ML estimates for real and hypothetical materials.

Gd2K2Mg2SeTe7Zn2 (Cmcm) by ML-r2SCAN+rVV10 -> predicted Eg 1.59 eV
AlCo10N3Si2Ta4 (P-3m1) by ML-DFT-r2SCAN -> predicted Eg 0.00 eV
Sr3Pd2Ag7 (Pmn21) by ML-DFT-r2SCAN -> predicted Eg 0.00 eV
NaThBrCl4 (P3m1) by ML-r2SCAN+rVV10 -> predicted Eg 4.45 eV